Machine-learning estimates, not calculations

{"compound": "4H-carborundum", "system": "Ge–Be complex (Ge_C–Be_Si)", "method": "ML-estimated HSE", "remark": "shallow levels aren't counted", "(+/0) CTL above the VBM [eV]": 0.44}
{"compound": "o-hafnium dioxide", "space_group": "Pca21", "system": "Te–Sc complex (Te_O–Sc_Hf)", "method": "surrogate HSE", "remark": "shallow levels aren't counted", "(−/3−) CTL above the VBM [eV]": 5.76}
{"compound": "wurtzite aluminium nitride", "space_group": "P63mc", "system": "O–H complex (O_i–H_i)", "method": "estimated HSE", "complex binding energy for H_i[+] + O_i[2−] -> (H_i–O_i)[−] (positive means attraction) [eV]": 2.41}
{"compound": "GaN (gallium(III) nitride)", "space_group": "P63mc", "system": "F_i diffusion, wurtzite, q=+1", "method": "surrogate HSE", "migration barrier [eV]": 2.25}
{"compound": "monoclinic zirconium oxide", "space_group": "P21/c", "system": "Cl–Nb complex (Cl_i–Nb_Zr)", "method": "ML-predicted HSE", "complex binding energy for Nb_Zr[+] + Cl_i[+] -> (Nb_Zr–Cl_i)[2+] (positive means attraction) [eV]": -0.08}
{"compound": "WS2 (tungsten disulphide)", "space_group": "P63/mmc", "system": "La_i diffusion, bulk 2H, q=+3", "method": "ML-predicted HSE", "migration barrier [eV]": 1.46}
{"compound": "β-trisilicon tetranitride", "system": "Cr–C complex (Cr_i–C_Si)", "method": "ML-HSE", "complex binding energy for C_Si[0] + Cr_i[2+] -> (C_Si–Cr_i)[2+] (positive means attraction) [eV]": 1.82}
{"compound": "2H-molybdenum(IV) sulfide", "system": "B–Ag complex (B_Mo–Ag_Mo)", "method": "surrogate HSE", "complex binding energy for Ag_Mo[−] + B_Mo[−] -> (Ag_Mo–B_Mo)[2−] (positive means attraction) [eV]": 0.64}
{"compound": "θ-Al2O3", "space_group": "C2/m", "system": "P on O's site next to interstitial Mn", "method": "ML-predicted HSE", "remark": "shallow levels aren't counted", "(3+/2+) CTL above the VBM [eV]": 1.09}
{"compound": "2H-tungsten(IV) selenide", "system": "Na–Cl complex (Na_W–Cl_Se)", "method": "ML-estimated HSE", "complex binding energy for Fermi energy at mid-gap (positive means attraction) [eV]": 1.97}
{"compound": "BN (boron nitride)", "space_group": "P63/mmc", "system": "Ru_i diffusion, hexagonal, q=+2", "method": "ML-predicted r²SCAN", "migration barrier [eV]": 0.81}
{"compound": "cassiterite (stannic oxide)", "system": "Cr–Sr complex (Cr_i–Sr_Sn)", "method": "ML-HSE", "remark": "shallow levels aren't counted", "(+/0) CTL above the VBM [eV]": 2.35}
{"compound": "zinc-blende gallium(III) phosphide", "space_group": "F-43m", "system": "P–In complex (P_i–In_Ga)", "method": "ML-predicted HSE", "remark": "shallow levels aren't counted", "acceptor ionization energy (0/−) [eV]": 1.29}
{"compound": "zinc-blende SiGe", "system": "vacancy–Al complex (v_Ge–Al_Si), compositionally ordered alloy", "method": "estimated HSE", "remark": "shallow levels aren't counted", "acceptor ionization energy (0/−) [eV]": 0.15}
{"compound": "tetragonal strontium titanium oxide", "system": "F–Co complex (F_i–Co_i)", "method": "surrogate HSE", "complex binding energy for Co_i[3+] + F_i[−] -> (Co_i–F_i)[2+] (positive means attraction) [eV]": 0.39}